Approximate values from a learned model for real and hypothetical materials (not first-principles results):

With ML-HSE, we obtain for TlSrIO6 (space group P312, trigonal) a predicted E_g of 3.3 eV. Calculations on NaVO(AsO4) (space group C2/c, monoclinic) with ML-HSE yield a predicted E_g of 2.6 eV.